Wherever a method is named below, the value is a machine-learned estimate of what it would give, not a calculation or measurement. Some random noise has been added.

For the relaxed work of separation (cost per unit area of detaching the film, with the impurity on the more favourable face) for the Ni(111)/PtCoO2(01-12) junction incorporating aluminum at 11.6 atoms per nm² (remark: not checked against measurements), the surrogate r²SCAN value is 3.1 J/m2.
Here the relaxed separation work for Cr(110) bonded to VSi-terminated V3Si(001) with an amount of phosphorus equivalent to 0.67 ML in between (remark: this method has passed no lab check, and failed one on pairs that react) is given by surrogate r2SCAN+rVV10 as 3.37 J/m2.
Note on Ni(001) in contact with TiN(001) across an interface containing 7.5 atoms of oxygen per square nanometre (remark: not checked against measurements): work of separation (relaxed, with the impurity staying on whichever surface gives the lower energy) with surrogate r²SCAN is about 1.7 J/m2.
In surrogate r²SCAN, the relaxed work of adhesion associated with K(110) deposited over 7.2 atoms/nm² of fluorine on TiAl-terminated Ti3AlC(001) (remark: not checked against measurements) is 0.54 J/m2.
The predicted relaxed work of separation (impurity left on the energetically preferred surface) for TiAl(101) in contact with tetragonal zirconia-structured HfO2(101) across an interface containing 0.43 ML of fluorine (remark: not checked against measurements), using surrogate r²SCAN, is 0.5 J/m2.
Note on the interface between Cu(001) and SnO2(110) containing carbon at an areal density of 8.2 nm^-2 (remark: this method failed a lab check: a work of adhesion's change between two substrates): work of separation (relaxed, with the impurity staying on whichever surface gives the lower energy) with surrogate r2SCAN+rVV10 is about 1.7 J/m2.
The surrogate r²SCAN result for the relaxed work of separation (cost per unit area of detaching the film, with the impurity on the more favourable face) of the NiAl(110)/CoSi(001) interface after the addition of fluorine at a dose of 9.6e14 cm^-2 (remark: not checked against measurements) is 0.5 J/m2.
For the W(110)/quartz-structured SiO2(0001) boundary decorated with 1.2e15 aluminum atoms per square centimetre (remark: this method failed a lab check: a work of adhesion's change between two substrates), the work of separation (relaxed, with the impurity staying on whichever surface gives the lower energy) at the surrogate r2SCAN+rVV10 level of theory is 0.6 J/m2.
For Cr(110) on YSi(111) with carbon at an areal density of 9.6 nm^-2 trapped beneath the film (remark: this method has passed no lab check, and failed one on pairs that react), surrogate r2SCAN+rVV10 gives the separation energy per unit area (after relaxation, impurity kept on the side that minimizes the energy) as 2.7 J/m2.
Evaluating the relaxed separation work (lower of the values for leaving the impurity on the film or on the substrate) for Co(0001) on tetragonal zirconia-structured HfO2(001) with an amount of nitrogen equivalent to 0.17 ML where the two meet (remark: not checked against measurements) with surrogate r²SCAN gives 1.3 J/m2.
We report the surrogate r2SCAN+rVV10 relaxed work of separation (impurity left on the energetically preferred surface) for an overlayer of NiAl(110) on N-terminated Ta2N(-12-11) with chlorine at 3.9 atoms per nm² at the buried interface (remark: this method has passed no lab check, and failed one on pairs that react) as 0.4 J/m2.
As for the Co(0001)/baddeleyite-structured ZrO2(001) interface with fluorine impurities at 9.9e14 cm⁻² (remark: not checked against measurements), the relaxed work of separation (impurity left on the energetically preferred surface) with surrogate r²SCAN comes out at about 1.27 J/m2.
Result for TiB(210) covered first with 6.0 atoms/nm² of nitrogen and then with Ti(0001) (remark: this method has passed no lab check, and failed one on pairs that react), surrogate r2SCAN+rVV10 level, work of separation (relaxed, with the impurity staying on whichever surface gives the lower energy): about 3.7 J/m2.
The surrogate r2SCAN+rVV10 number for the separation energy per unit area (after relaxation, impurity kept on the side that minimizes the energy) of Hf-terminated SrHfO3(101) coated with Mo(110), with hydrogen impurities at 1.4e15 cm⁻² at the boundary (remark: this method failed a lab check: a work of adhesion's change between two substrates) is 0.6 J/m2.
If surrogate r²SCAN is used for Cu(111) bonded to Zr-terminated ZrB2(0001) with sulfur at an areal density of 9.9 nm^-2 in between (remark: not checked against measurements), the resulting separation energy per unit area (after relaxation, impurity kept on the side that minimizes the energy) is 1.10 J/m2.
In this work, the impurity-modified work of separation for the Al(111)/B-terminated ZrB2(0001) junction incorporating nitrogen at 3.3 atoms per nm² (remark: this method has passed no lab check, and failed one on pairs that react) at the surrogate r2SCAN+rVV10 level is 3.1 J/m2.
This section concerns a layer of Ta(110) on a substrate of Ti2N(111) with titanium at a coverage of 0.62 ML sandwiched between them (remark: this method has passed no lab check, and failed one on pairs that react), whose relaxed separation work in surrogate r2SCAN+rVV10 is 3.2 J/m2.
